crystal, symmetry, case, theory, remark, result
SrIn2F8, "P-62m, hexagonal", -, ML-r2SCAN+U and HSE06, -, reflectance R (hν < E_g) 0.0440
Sr2ZrPt4Ga3, "P-4m2, tetragonal", -, ML-r²SCAN, -, daylight transmission at 10 nm thickness 33.1 %
Mn2CoC, "P63/mmc, hexagonal", -, ML-r²SCAN, -, bulk modulus under hydrostatic loading 187 GPa
FeNi3Ir3AuN4, P4/nmm, -, ML-r²SCAN, -, transverse sound velocity 2.60 km/s
MgRh2Sc2, "P4/mbm, tetragonal", -, ML-r²SCAN, -, stiffness matrix element C44 33.6 GPa
Ca3GeO, "Pm-3m, cubic", "Eu-on-Ca substitution, optimal growth conditions for forming the defect", ML-r2SCAN with HSE06 band edges, further charges may be stable, E_form at the VBM (q = -1) 1.17 eV
B14H15FClN3O3, "P-1, triclinic", -, ML-r2SCAN+rVV10 shifted to the HSE06 gap, -, direct absorption onset at α = 10 μm⁻¹ 5.47 eV
ScPtGeO6, "P42nm, tetragonal", -, ML-r²SCAN, -, N(E_F) 0.256 per eV per atom
Ni5AlSb, "P4/mmm, tetragonal", -, ML-HSE, -, predicted E_gap with SO coupling 0.03 eV
RaCdO2, "Pnma, orthorhombic", -, ML-r²SCAN, -, predicted volume deformation potential of the band gap a_V -2.06 eV
Ca2Cu3Si5, "Pnnm, orthorhombic", -, ML-r²SCAN, -, mass per unit volume 4.08 g/cc
Sn3V2O8, "C2, monoclinic", -, ML-r²SCAN, -, reflectance R (hν < E_g) 0.158
Ir3Sn4, "C2/m, monoclinic", -, ML-r²SCAN, -, ε_2 at 633 nm 15.7
Lu4Hf2Zn3Bi4Sb8, "I-42m, tetragonal", -, ML-r2SCAN+rVV10, -, ρλ along the most favorable axis 24.1 ×10⁻¹⁶ Ω m²
Cu3NbSe4, "P-43m, cubic", interstitial Nb, ML-r2SCAN+rVV10 with HSE06 band edges, further charges may be stable, (+/0) thermodynamic transition level below the conduction band edge 0.79 eV
K4Sr2In2SiSe2S5, P21212, -, ML-r²SCAN, -, Young's modulus 45.2 GPa